# A fitted model's guesses for possibly hypothetical materials (not calculations)

At the ML-HSE level, CsGaP2 [P-421m] shows an electronic permittivity of 6.6.
According to ML-r2SCANh, Li7Ni2N3 [P-3m1] has an electronic permittivity of 7.0.
According to ML-r²SCAN, AgZn2InO4 [I-42m] has an electronic permittivity of 5.8.
At the ML-r²SCAN level, SrSn4Te5 [I4] shows an electronic permittivity by r2SCAN of 26.
According to ML-r²SCAN, Ta4Cr3BiBr24Cl8 [P-1] has an electronic permittivity by r2SCAN of 4.3.
According to ML-r²SCAN, InGa2Te3 [C2/m] has an electronic permittivity by r2SCAN of 8.
According to ML-r²SCAN, Cs2RbK3F6 [C2/m] has an electronic permittivity of 2.1.
According to ML-r²SCAN, Ga3AgGeAs3Se2 [P31c] has an electronic permittivity of 11.
According to ML-r²SCAN, CaB2TeO6 [P21/c] has an electronic permittivity of 3.6.
According to ML-r2SCAN+U, zinc indate [Fd-3m] has an electronic permittivity of 4.1.
At the ML-HSE level, Dy7Sc2Ga7O24 [P2] shows an electronic permittivity of 3.9.
At the ML-r²SCAN level, Rb2K3IO6 [C2/m] shows an electronic permittivity by r2SCAN of 2.8.
At the ML-r2SCAN and r2SCAN+rVV10 level, BaAg2GeOS3 [P1] shows an electronic permittivity of 5.5.
At the ML-r²SCAN level, strontium peroxide [I4/mmm] shows an electronic permittivity by r2SCAN of 3.1.
At the ML-HSE level, Sr3Ca3Ge2O8 [P-3m1] shows an electronic permittivity of 3.9.
At the ML-r²SCAN level, Na2Ca2Y4HfO11 [P1] shows an electronic permittivity of 3.5.